Estimates, from a fitted model

Columns: ML-estimated formation enthalpy [eV/atom]; ML-estimated mean atomic volume [Å³]; ML-estimated bulk modulus [GPa]; ML-estimated melting point T_m [K]; ML-estimated room-temperature thermal conductivity [W/(cm K)]
TaN0.372C0.558 -0.92 10.94 350 3405 0.42
Na$_3$GaN$_2$ -0.33 14.41 59 1077 0.048
rubidium tetraiodozincate (P2$_1$) -1.34 44.0 10 705 0.0052
Br6SeSn4 (Imm2) -0.76 30.4 21 598 0.0049
Mg$_2$Rh (Fd$\bar{3}$m) -0.40 17.14 78 1196 0.52
Ca6Ir5O16 -2.02 11.56 170 1769 0.042
Te2Zn11 -0.19 20.3 57 886 0.078
NaPt$_3$ -0.23 15.84 170 1586 0.41
cesium tetrachloroaurate -1.09 31.0 12 558 0.0069
PtSe (P4$_2$/mmc) -0.32 20.7 110 1494 0.11
YGe$_3$O -1.17 18.43 80 1159 0.12
PdSi$_3$ -0.19 16.32 130 1057 0.18
Mn$_3$Zn$_2$Pt$_2$F$_{18}$ -2.25 12.90 42 928 0.016
Tl$_3$P -0.03 27.3 26 625 0.069
Ce1 Co3 Ga6 Ge2 S18 -0.87 20.9 48 1283 0.017
Mn0.92Fe0.08C0.97 (Fm-3m) -0.06 8.87 200 1815 0.11
Ag3Mn2AsF12 -2.16 13.97 52 763 0.010
LuScBr$_6$ -2.04 31.7 17 1078 0.011
Cu$_2$NiBaS$_4$ -0.86 19.68 63 1157 0.011
Sc$_4$O$_{11}$ -2.57 10.74 140 1540 0.055
InClO -1.70 19.05 37 1362 0.063
NaHoTaCl$_9$ -1.95 26.8 14 676 0.0064
Sr$_6$Eu$_2$Be$_4$V$_2$O$_{17}$ -3.18 12.42 120 1929 0.027
Zr$_2$Ge -0.84 19.82 130 2481 0.28